Ba1 Cs1 O4 Ta1 (P4/nmm), (0 0 1) surface; ML-r2SCAN+rVV10; E_vac − E_VBM 3.3 eV
Mg6 O8 Si1 (Fm-3m), (1 0 0) surface; an ML model of the study of adsorption in HSE06+D4 (starting from r2SCAN+rVV10's structures); HSE06+D4 adsorption energy of hydrogen 0.8 eV
Al4 Ru3 Zn1 (P4/mmm); ML-DFT (r2SCAN); bulk modulus 187 GPa
H2 Na1 O4 V1 (P21); ML-r2SCAN+D4; enthalpy of formation -1.9 eV atom⁻¹
TiNiTeP (P3m1), Ti and Te on each other's sites, charge: 0; ML-DFT (r2SCAN); energy cost of swapping two nearby atoms 3.6 eV
amorphous Zn0.8Hf0.2O1.2/1L-WSe2 stack; ML-r2SCAN with hybrid band edges (remark: a learned potential made the glass; this method failed a lab check); CBM of Zn0.8Hf0.2O1.2 relative to WSe2 0.3 eV
Hg1 Ni1 V1 (F-43m); ML-PBEsol + spin-orbit coupling; room-temperature resistivity 83 μΩ cm
AgGaO2 (R-3m), N on O's site; ML-hybrid DFT (HSE06) (remark: further charges may be stable); donor level (0/1+) above E_v 0.1 eV
Br1 C1 La2 (R-3m); ML-hybrid DFT (HSE06); predicted energy band gap 0.0 eV
Dy6WO12 (R-3), (01-12) surface; ML-r2SCAN+U+rVV10 (remark: 4f levels left out); E_vac − E_VBM 5.3 eV
Ge1 S4 V2 (C2/m); ML-DFT (r2SCAN); Drude plasma energy ħΩ_p 1.2 eV
Na10 O10 Pb1 Si1 Zn1 (Pmm2), neutral missing O atom (v_O), O-rich; ML-r2SCAN+rVV10; formation energy 2.1 eV
Ca5 Mg10 P12 V3 (P21/m); ML-DFT (PBEsol); room-temperature resistivity 130 μΩ cm
MoLi2S4 bilayer; ML-r2SCAN+rVV10 (remark: this method failed a lab check); energy per unit area required to separate the layers 0.20 J m-2
C2/c Pd5B2(100) on F-43m InSb(110); ML-r2SCAN+rVV10 with HSE06 band edges (remark: this method failed a lab check); φ_Bn -0.1 eV
Ag2 Ba1 Ge1 S3 Se1 (P1); ML-r2SCAN and r2SCAN+rVV10; high-frequency dielectric constant ε_∞ 6.2
CuZn(110) on a SrF2(111) substrate; ML-r2SCAN+rVV10 (remark: this method failed a lab check); reversible work per unit area to separate the interface into two free surfaces 0.4 J m-2
Bi6 Ho5 Rb2 Zr5 (P63/mcm); ML-DFT (r2SCAN); bulk modulus 49 GPa
SrBi2O4 (I41); ML-DFT (r2SCAN); high-frequency dielectric constant ε_∞ 4.5
Cl1 Cu7 H1 O20 S3 (P1); ML-hybrid DFT (HSE06); predicted energy band gap 3.2 eV
Mg1 Mn1 Pd6 (Fm-3m); ML-DFT (r2SCAN); direction-averaged coefficient of linear thermal expansion (CLTE) at 300 K 13 ×10⁻⁶ K⁻¹
K2S(110) [Fm-3m] grown on WSe2(0001) [P63/mmc]; ML-r2SCAN+rVV10 (remark: this method failed a lab check); work per unit area to separate the interface into two free surfaces 0.3 J m-2
Ca1 O5 Ti2 (C2/c); ML-DFT (r2SCAN); enthalpy of formation -3.4 eV atom⁻¹
Co3 Ge1 Si2 Zr7 (R-3m); ML-DFT (r2SCAN); enthalpy of formation -0.5 eV atom⁻¹